Calculated results with some random noise added

monoclinic ZrO2, Ga on Zr's site next to interstitial F; approximate HSE06 (remark: Ga_Zr–F_i(+1) can rearrange into a lower defect; a lower state of Ga_Zr–F_i(+1) may be missing); ε(+1/0) − E_V: 0.61 eV